Values estimated by a neural network for known or invented materials.

crystal; space group; theory; hole mass [m_e]
monoclinic V5Fe2O12; C2/m, no. 12; ML-r2SCAN+U; 6.1